A fitted model's guesses (not calculations)

ML-r2SCAN+rVV10 run on non-crystalline 76.5SiO2·11.7B2O3·11.7K2O (remark: a learned potential made the glass) finished: ρ = 2.16 g cm⁻³
ML-r2SCAN+rVV10 run on amorphous Ta59Sb35Ga6 oxide (remark: a learned potential made the glass) finished: ρ = 6.71 g cm⁻³
ML-r2SCAN meta-GGA run on a-Ni72Cu15La13 (remark: a learned potential made the glass) finished: ρ = 8.40 g cm⁻³
ML-r2SCAN+rVV10 run on non-crystalline Mg33In22Se45 (remark: a learned potential made the glass) finished: ρ = 4.47 g cm⁻³